Estimated by a model fitted to DFT

compound, symmetry, system, theory, result
α-quartz SiO2, P3221, Sn on Si's site next to interstitial Cr, ML-predicted HSE06, Eb for neutral defects (positive = bound) 1.58 eV
wurtzite GaN, P63mc, vacancy of N next to a vacancy of N, estimated HSE06, Eb for neutral defects (positive = bound) 1.07 eV
monoclinic HfO2, "P2_1/c, No. 14", Te atom occupying an O lattice site adjacent to a Lu atom occupying a Hf lattice site (TeO–LuHf), estimated HSE06, Eb for neutral defects (positive = bound) 1.97 eV
4H-SiC, -, interstitial C adjacent to a F atom occupying a Si lattice site (C_i–F_Si), ML-HSE06, Eb for EF at the CBM (positive = bound) 4.15 eV
corundum (Al2O3), -, Cu at an interstitial site adjacent to an As atom occupying an Al lattice site (Cu_i–As_Al), ML-estimated HSE06, Eb for (As_Al–Cu_i)^-3 from As_Al^-2 + Cu_i^-1 (positive = bound) 1.49 eV
zinc-blende GaAs, -, Mn at an interstitial site adjacent to a Sn atom occupying a Ga lattice site (Mn_i–Sn_Ga), ML-HSE06, Eb for (Sn_Ga–Mn_i)^+2 from Sn_Ga^+1 + Mn_i^+1 (positive = bound) -0.27 eV
HfZrO4, Pc, "Sr on Hf's site next to a vacancy of Hf, an ordered alloy", ML-predicted HSE06, Eb for (Sr_Hf–Va_Hf)^-6 from Sr_Hf^-2 + Va_Hf^-4 (positive = bound) -0.71 eV